* amorphous Si0.68Al0.26Ta0.06O1.9: ML-r²SCAN (remark: a learned potential made the glass) formation energy -2.9 eV/atom
* amorphous La0.39Si0.37Al0.24O1.685: ML-r²SCAN (remark: a learned potential made the glass) formation energy -3.3 eV/atom